Values estimated by a neural network for real and hypothetical materials (not calculations):

crystal, space group, method, bulk resistivity at room temperature [micro-ohm cm]
CsIn2PAs, Pmmn, ML-PBEsol, 42.2
TiSb, P63/mmc, ML-r2SCAN, 45.7
La2BRh4C3, Fddd, ML-r2SCAN, 65
InC2, P42/mmc, ML-r2SCAN, 11.2
NaCu2Ta4O12, Immm, ML-r2SCAN, 85
Ba2LaIrP6, Fm-3m, ML-PBEsol, 63
Fe3CoGe4, R3, ML-r2SCAN, 76
Ti4AlZnN2, P63/mmc, ML-r2SCAN, 38.6
MgHf6B8C3, P-3m1, ML-r2SCAN, 18.2
LiTi2CdCuAu, P63/mmc, ML-r2SCAN, 74
Ti4MnFe, P4/mmm, ML-r2SCAN, 35.5
Nb2Si, I4/mcm, ML-r2SCAN, 42.4
AlTc2Ga, Fm-3m, ML-PBEsol, 20.9
LaAs4, I4/mmm, ML-r2SCAN, 41.2
TcMo2As, I-42m, ML-r2SCAN, 69
Sr2Pt2Al, Fdd2, ML-r2SCAN, 73